ML estimates for known or invented materials (not simulated directly).

| Compound | Symmetry | Case | Theory | Remark | Result |
|---|---|---|---|---|---|
| Cu | P6₃/mmc, No. 194 | dilute-limit Fe incorporation | ML-DFT-r2SCAN | - | heat of solution from its element 0.76 eV |
| Au₂Bi/InAlAs₂(001) metal-semiconductor junction | - | - | ML-r2SCAN with HSE06 band edges | this method failed a lab check | electron barrier 0.69 eV |
| amorphous Sb76Ti24 oxide | - | - | ML-DFT-r2SCAN | a learned potential made the glass | formation energy -2.00 eV/atom |
| Pt | Fm3̄m, No. 225 | dilute-limit Sc incorporation | ML-DFT-r2SCAN | - | heat of solution from its element -4.37 eV |